Estimates for ideal, clean interfaces

P-4m2 AlInAs2(100) [zincblende (110)] on Fd-3m ZnRh2O4(110) | surrogate r²SCAN+rVV10 | work of separation (WoS) 3.3 J/m²
Cmce Ga (100) deposited on I4/mmm NbGa3 (001) | surrogate r²SCAN+rVV10 | work of separation (WoS) 2.3 J/m²
Pm-3m TmAu (111) deposited on Fm-3m Pb (100) | surrogate r²SCAN+rVV10 | work of separation (WoS) 1.8 J/m²
Pm-3m ScRh3 (100) deposited on I-43m Ca4Al6O13 (100) | surrogate r²SCAN+rVV10 (remark: this method failed a lab check: work of separation) | work of separation (WoS) 1.5 J/m²
Fm-3m VN(100) on F-43m LuNiSb(100) | surrogate r²SCAN+rVV10 (remark: this method failed a lab check: work of separation) | work of separation (WoS) 1.8 J/m²
Pm-3m FeCo (110) deposited on Fm-3m SrF2 (111) | surrogate r²SCAN+rVV10 (remark: this method failed a lab check: work of separation) | work of separation (WoS) 0.6 J/m²
Pm-3n V3Ge (111) deposited on Cmce Ga (001) | surrogate r²SCAN+rVV10 | work of separation (WoS) 3.5 J/m²
Pm-3m Sc3InN (110) deposited on Fm-3m PrH2 (110) | surrogate r²SCAN+rVV10 | work of separation (WoS) 1.4 J/m²